Machine-learning estimates, not calculations

cubic SiC (F-43m), diffusion of C-site Sn via C vacancies, 3C, q = 0; surrogate r2SCAN meta-GGA; migration barrier 6.42 eV
orthorhombic HfO2 (Pca2_1), Au interstitial migration, polar orthorhombic, q = +1; surrogate r2SCAN meta-GGA; migration barrier 1.25 eV